Surrogate-model predictions

{"compound": "Fm-3m NbC(100)/I4/mcm V5Si3(110)", "method": "ML-predicted r2SCAN+rVV10", "work of separation [J/m²]": 3.94}
{"compound": "R-3m KDyS2(10-14)/Fd-3m Ge(110)", "method": "ML-predicted r2SCAN+rVV10", "work of separation [J/m²]": 0.62}
{"compound": "HfO2(001) (baddeleyite type)/Pd(111) interface", "method": "ML-predicted r2SCAN+rVV10", "remark": "this method failed a lab check: a work of adhesion's change between two substrates", "work of separation [J/m²]": 1.35}
{"compound": "I4/mcm Zr2Ni(110)/P6/mmm ZrB2(0001)", "method": "ML-predicted r2SCAN+rVV10", "work of separation [J/m²]": 7.36}
{"compound": "R-3m Sr2NI(0001)/P-3m1 SrMg2N2(0001)", "method": "ML-predicted r2SCAN+rVV10", "work of separation [J/m²]": 0.22}
{"compound": "Fm-3m NbN(100)/P4/mmm FeNi(100)", "method": "ML-predicted r2SCAN+rVV10", "work of separation [J/m²]": 2.51}
{"compound": "Pm-3m KHgF3(110)/Pnnm OsSb2(110)", "method": "ML-predicted r2SCAN+rVV10", "work of separation [J/m²]": 1.24}
{"compound": "Pnma Co2Si(001)/Cmcm Al2TiO5(010)", "method": "ML-predicted r2SCAN+rVV10", "remark": "this method failed a lab check: work of separation", "work of separation [J/m²]": 1.3}
{"compound": "P63/mmc Er(0001)/Im-3m W(110)", "method": "ML-predicted r2SCAN+rVV10", "work of separation [J/m²]": 3.72}
{"compound": "P42/mnm ZnF2(100)/R-3m AgScO2(0001)", "method": "ML-predicted r2SCAN+rVV10", "work of separation [J/m²]": 0.47}
{"compound": "Cmme Pb2OClF(111)/Pm-3m SrTiO3(100)", "method": "ML-predicted r2SCAN+rVV10", "work of separation [J/m²]": 1.15}
{"compound": "Al(111) on LaGaO3(120) (orthorhombic perovskite structure)", "method": "ML-predicted r2SCAN+rVV10", "remark": "this method failed a lab check: a work of adhesion's change between two substrates", "work of separation [J/m²]": 1.24}
{"compound": "F-43m GaP(111)B/F-43m GaAs(111)A", "method": "ML-predicted r2SCAN+rVV10", "work of separation [J/m²]": 2.49}
{"compound": "I-42d CdGeAs2(101)/I-42m Cu2CdSiTe4(001)", "method": "ML-predicted r2SCAN+rVV10", "work of separation [J/m²]": 0.52}
{"compound": "Pa-3 RuSe2(100)/I-42m Cu2CdSiTe4(001)", "method": "ML-predicted r2SCAN+rVV10", "work of separation [J/m²]": 1.02}
{"compound": "Pm-3m MgAg(100)/I4/mcm Ir3Si(001)", "method": "ML-predicted r2SCAN+rVV10", "work of separation [J/m²]": 3.49}
{"compound": "P42/mnm CrO2(100)/P-6m2 MoP(10-10)", "method": "ML-predicted r2SCAN+rVV10", "work of separation [J/m²]": 1.96}
{"compound": "Pbcn W2C(010)/P-3m1 Ti2O(10-10)", "method": "ML-predicted r2SCAN+rVV10", "work of separation [J/m²]": 5.54}
{"compound": "Cmcm HfGe2(010) on Fdd2 PtF4(010)", "method": "ML-predicted r2SCAN+rVV10", "remark": "this method failed a lab check: work of separation", "work of separation [J/m²]": 5.04}
{"compound": "P6/mmm HfB2(0001)/P42/mnm ZnF2(101)", "method": "ML-predicted r2SCAN+rVV10", "remark": "this method failed a lab check: work of separation", "work of separation [J/m²]": 2.9}
{"compound": "Pm-3m SmRh(110)/F-43m BN(110)", "method": "ML-predicted r2SCAN+rVV10", "remark": "this method failed a lab check: work of separation", "work of separation [J/m²]": 1.87}
{"compound": "P4/nmm PaAs2(001)/F-43m ScNiBi(110)", "method": "ML-predicted r2SCAN+rVV10", "remark": "this method failed a lab check: work of separation", "work of separation [J/m²]": 1.38}
{"compound": "F-43m ZnSe(110) on Fddd Sc2Te3(001)", "method": "ML-predicted r2SCAN+rVV10", "work of separation [J/m²]": 0.88}
{"compound": "Cmcm CaAg(010)/P63/mcm Nb5N6(0001)", "method": "ML-predicted r2SCAN+rVV10", "work of separation [J/m²]": 2.15}